Surrogate-model predictions

compound & symmetry & system & theory & remark & E(0/-1) − E_VBM [eV] \\
\hline
HfO2 & Pca21 & Cd on Hf's site next to Sn on Hf's site & surrogate HSE06 & shallow levels aren't counted & 1.14 \\